Nominal ML-estimated band gap of La₃MgH₅O₈ [No. 4]: 4.41 electron volts